Provenance: each value below was estimated by a machine-learned model emulating the named method, and none was calculated or measured. Some random noise has been added.

Within the ML-estimated HSE06 approximation, the binding energy of the complex for neutral defects (energy cost of separating the pair) for the Cu-Cu pair (Cu(Ge)–Cu(i)) in Ge takes the value 1.44 eV.
Entry for Mn at an interstitial site sitting between the MoSi2 film and the Ge(111) surface (remark: an idealized interface): ML-estimated r2SCAN energy of segregation (dopant at the optimal interface site minus dopant in the semiconductor) = about -3.4 eV.
Here the energy of segregation (dopant at the optimal interface site minus dopant in the semiconductor) for an extra Sc atom between lattice sites at the plane of contact between ScGa2 and SiGe(100) (remark: an idealized interface) is given by ML-estimated r2SCAN as -2.1 eV.
For interstitial C at an interface site in the W/Si(110) stack (remark: an idealized interface), the best-site segregation energy (interface minus semiconductor interior) at the ML-estimated r2SCAN level of theory is about -2.3 eV.
The short answer is that the ML-estimated r2SCAN interfacial segregation energy for Ga on the Si sublattice sitting between the CaGe film and the Si(110) surface (remark: an idealized interface) is -0.8 eV.
Our ML-estimated r2SCAN estimate of the segregation energy per dopant atom for an interstitial Ru atom at the plane of contact between NbGe2 and Si(100) (remark: an idealized interface) is -1.6 eV.
Within the ML-estimated HSE06 approximation, the interstitial binding energy (relative to the existing neutral cluster and a distant neutral interstitial, positive if bound) for the S interstitial trapped by a dopant-vacancy complex of composition Mg3V in diamond-cubic Ge (Fd3̄m) takes the value about 4.9 eV.
ML-estimated r²SCAN+rVV10 predicts the relaxed work of adhesion for Pb(111) deposited over 8.2 N atoms per square nanometre on Ti-ended Ti5Si3(10-11) (remark: this method has passed no lab check, and failed one on pairs that react) to be 0.4 J/m².
Q: What is the ML-estimated r2SCAN segregation energy (negative when the best interface site is more stable than a site inside the semiconductor) for the a-La0.9Ga0.1O1.5/SiGe(100) interface with Sb on the Si sublattice (remark: an idealized interface; a learned potential made the glass)? A: -0.2 eV.
Density functional theory with ML-estimated HSE06 puts the binding energy (positive if they attract) (between neutral defects) for Br on Te's site next to interstitial Zr in zinc-blende CdTe (F-43m) at 0.7 eV.
If ML-estimated r2SCAN is used for an interface between Zr3Cu4Si2 and Si(110) containing Sb on the Si sublattice (remark: an idealized interface), the resulting interfacial segregation energy (energy at the preferred interface site, taking the semiconductor interior as zero) is about -0.7 eV.
With ML-estimated HSE06, the Eb (neutral defects, positive means attraction) for the Br-Na pair (Br_Si–Na_i) in Si-I is about 1.5 eV.
